Rough figures, taken from calculations and perturbed at random

approximate HSE06 run on diamond cubic Si (Fd-3m), Au_Si-Ge_Si finished: pair binding energy (> 0 is attractive) for Fermi energy at the conduction band edge = -0.26 eV